Q: What does ML-RPBE give for the (0001) surface of SiSnP6 (R-3m)?
A: The E_ads of OH (RPBE) is 0.17 eV.

Q: What does ML-RPBE give for a FeCo6Mg3(100) slab (P21/m)?
A: The Ead of C using RPBE is 1.76 eV.

Task: estimate the ML-DFT (r2SCAN) result for a MnFe3Si4(10-11) slab (R3).
Answer: ΔE_H* (r2SCAN) -0.25 eV

Task: estimate the ML-DFT (r2SCAN) result for a Mg5Al2Ga13Ag6(511) slab (Cm).
Answer: ΔE_F* (r2SCAN) -1.72 eV

Q: What does ML-RPBE give for the (102) surface of YC3N5 (P21/m)?
A: The Ead of O using RPBE is 1.89 eV.

Q: What does ML-RPBE give for the (0001) surface of Cu2SnTe2 (P63/mmc)?
A: The Ead of O using RPBE is 1.87 eV.

Task: estimate the ML model of the study of adsorption in HSE06+D4 (starting from r2SCAN's structures) result for a Nb5BeSb2(110) slab (I4/mcm).
Answer: hydrogen adsorption energy E_ads at the HSE06-D4 level -1.30 eV

Task: estimate the ML model of the study of adsorption in HSE06 (starting from r2SCAN's structures) result for a Cu28Be3Ge5(110) slab (Cm).
Answer: DFT-HSE06 adsorption energy of atomic oxygen -0.12 eV

Q: What does ML-RPBE give for a Ni2CuSn2Ga(103) slab (P4/mmm)?
A: The E_ads of HCOO (RPBE) is -0.97 eV.

Q: What does ML-RPBE give for the (110) surface of Cd8O7Te (Fm-3m)?
A: The Ead of N using RPBE is 1.97 eV.

Task: estimate the ML-DFT (r2SCAN) result for a V4ZnC2Sb(11-22) slab (P-6m2).
Answer: *OH adsorption energy ΔE from r2SCAN -1.66 eV

Task: estimate the ML model of the study of adsorption in HSE06+D4 (starting from r2SCAN's structures) result for a PtCu3(112) slab (I4/mmm).
Answer: energy of adsorption of CH3 from the D4-corrected HSE06 hybrid functional 0.56 eV